Surrogate-model predictions

* C-type scandium(III) oxide, Ge–Ti defect pair (Ge_Sc–Ti_Sc): ML-estimated HSE06 (remark: shallow levels aren't counted) transition level above valence band (-2/-3) 5.56 eV
* hexagonal lanthanum(III) oxide [P-3m1], vacancy–Cu defect pair (V_La–Cu_i): estimated HSE06 (remark: shallow levels aren't counted) transition level above valence band (-1/-2) 2.7 eV
* α-Al2O3 [R-3c], Be on Al's site next to Se on O's site: ML-HSE06 (remark: shallow levels aren't counted) transition level above valence band (+2/+1) 1.3 eV
* bixbyite indium sesquioxide [Ia-3], Li–Co defect pair (Li_In–Co_i): ML-HSE06 (remark: shallow levels aren't counted) transition level above valence band (+2/+1) 0.4 eV
* monoclinic zirconium oxide, B–Cl defect pair (B_Zr–Cl_O): ML-HSE06 (remark: shallow levels aren't counted) transition level above valence band (0/-1) 4.92 eV
* m-hafnium dioxide, Li–Ta defect pair (Li_Hf–Ta_Hf): ML-estimated HSE06 (remark: shallow levels aren't counted) transition level above valence band (0/-2) 1.49 eV
* 4H-carborundum [P63mc], Sc–Y defect pair (Sc_Si–Y_C): surrogate HSE06 (remark: shallow levels aren't counted) transition level above valence band (-1/-2) 2.73 eV
* alpha-quartz SiO2 [P3221], Ca on Si's site next to interstitial Cu: estimated HSE06 (remark: shallow levels aren't counted) transition level above valence band (+2/+1) 0.5 eV
* diamond cubic Si [Fd-3m], interstitial Cl next to interstitial Li: ML-predicted HSE06 (remark: shallow levels aren't counted) transition level above valence band (+1/0) 0.82 eV
* cubic cerium(IV) oxide, Ga–Mg defect pair (Ga_Ce–Mg_Ce): ML-estimated HSE06 (remark: shallow levels aren't counted) transition level above valence band (-1/-3) 1.39 eV
* rhombohedral lanthanum aluminum oxide [R-3c], Re at the Al position adjacent to a vanadium interstitial: surrogate HSE06 (remark: shallow levels aren't counted) transition level above valence band (+4/+3) 2.46 eV
* zinc blende aluminium arsenide [F-43m], Cl–Mn defect pair (Cl_As–Mn_i): surrogate HSE06 (remark: shallow levels aren't counted) transition level above valence band (+1/0) 1.5 eV
* zinc-blende GaP [F-43m], Li on Ga's site next to interstitial H: ML-estimated HSE06 (remark: shallow levels aren't counted) transition level above valence band (0/-1) 0.15 eV
* zinc blende indium(III) phosphide [F-43m], O–W defect pair (O_P–W_In): surrogate HSE06 (remark: shallow levels aren't counted) transition level above valence band (+1/0) 1.03 eV
* wurtzite GaN [P63mc], Mo on Ga's site next to Zn on Ga's site: surrogate HSE06 (remark: shallow levels aren't counted) transition level above valence band (0/-1) 2.98 eV
* alpha-quartz germanium oxide, C–C defect pair (C_Ge–C_O): ML-predicted HSE06 (remark: shallow levels aren't counted) transition level above valence band (0/-1) 4.73 eV
* wurtzite zinc(II) oxide, Ca–Se defect pair (Ca_Zn–Se_O): ML-estimated HSE06 (remark: shallow levels aren't counted) transition level above valence band (+2/+1) 0.32 eV
* c-boron nitride, Mg–Nb defect pair (Mg_B–Nb_B): estimated HSE06 (remark: shallow levels aren't counted) transition level above valence band (+1/0) 3.45 eV
* wurtzite aluminium nitride, Fe–Zr defect pair (Fe_Al–Zr_Al): ML-HSE06 (remark: shallow levels aren't counted) transition level above valence band (-1/-2) 5.51 eV
* monoclinic indium gallium zinc oxide [P2/m], Ge–Y defect pair (Ge_Zn–Y_Zn), ordered mixed crystal: estimated HSE06 (remark: shallow levels aren't counted) transition level above valence band (+3/+1) 2.94 eV
* cubic boron monoarsenide, Be–Ti defect pair (Be_B–Ti_B): ML-HSE06 (remark: shallow levels aren't counted) transition level above valence band (0/-1) 1.52 eV
* hafnon (hafnium orthosilicate), La–Y defect pair (La_Hf–Y_Hf): ML-estimated HSE06 (remark: shallow levels aren't counted) transition level above valence band (-1/-2) 0.83 eV
* beta-Ga2O3 [C2/m], Al on Ga's site next to Cu on Ga's site: ML-HSE06 (remark: shallow levels aren't counted) transition level above valence band (+1/0) 0.59 eV
* β-trisilicon tetranitride [P63/m], Ge–Sn defect pair (Ge_Si–Sn_Si): estimated HSE06 (remark: shallow levels aren't counted) transition level above valence band (0/-2) 4.2 eV